junction between Si0.78125Ge0.125Sn0.09375 and Ge on GaAs(001)
functional: ML-HSE06 + spin-orbit coupling
remark: this method failed a lab check
valence band offset Ev(first layer) − Ev(second layer): -0.42 eV

O24Pr6Ru6Te (space group Fd-3m)
functional: ML-HSE06
remark: 4f levels left out
predicted band gap Eg: 1.41 eV